Surrogate-model predictions

HfZrO4 in Pc, 1NN complex of one Ge atom in place of a host Hf atom with Hf occupying one O site, an ordered alloy | ML-predicted HSE06 (remark: shallow levels aren't counted) | transition level above valence band (+6/+4): 2.1 eV
4H-SiC in P63mc, B on Si's site next to Sn on C's site | ML-estimated HSE06 | binding energy for all-neutral constituents: 2.58 eV
alpha-quartz SiO2 in P3221, Li_i-N_i pair | surrogate HSE06 | complex binding energy with E_F at the conduction band's bottom: 0.13 eV
wurtzite ZnO, C replacing a Zn atom beside C substituting for Zn | surrogate HSE06 | charge-neutral pair binding energy: 2.59 eV
beta-Si3N4, Fe at a site normally held by Si and substitutional Nb on the Si site side by side | ML-predicted HSE06 (remark: shallow levels aren't counted) | ε(+1/0) above the valence band maximum: 0.58 eV
theta-Al2O3 in C2/m, Nb at a site normally held by Al and the O monovacancy side by side | ML-predicted HSE06 | reaction energy gain for Nb_Al(+1) + v_O(0) → Nb_Al–v_O(+1): 0.94 eV